Crystal; Method; Remark; Predicted Tauc gap [eV]
a-Hf22.7La6.2Si5.5O65.6; ML-r2SCAN with HSE06's shift; "a learned potential made the glass; this method failed a lab check"; 5.7
a-GeTeS (atomic ratio Ge:Te:S = 53:14:33); ML-r2SCAN with HSE06's shift; "a learned potential made the glass; this method failed a lab check"; 0.6
amorphous Y41Al33Si22Ti4 oxide; ML-r2SCAN with HSE06's shift; "a learned potential made the glass; this method failed a lab check"; 4.9
a-Ta13.1Hf12.1Si5.9O68.8; ML-r2SCAN with HSE06's shift; "a learned potential made the glass; this method failed a lab check"; 5.0